ML-r2SCAN + spin-orbit coupling gives Cl₆LaNaRb₂ in #14 an energy separation of the spin-split conduction bands of 0.0 meV.

ML-r2SCANh predicts that O₂₄Os₅TiZn₁₂ in #1 has a predicted band gap including spin-orbit coupling of 1.24 eV.